These calculated values have been blurred a little, so none is exact

Formula & Space group & Case & Theory & Remark & Binding energy (positive if they attract) (F_O(+1) + N_i(+1) → F_O–N_i(+2)) [eV] \\
\hline
monoclinic HfO2 & P21/c & complex of a single F atom replacing O and interstitial N at nearest-neighbour separation & approximate HSE06 & F_O–N_i can rearrange into a lower defect; N_i can rearrange into a lower defect & -0.2 \\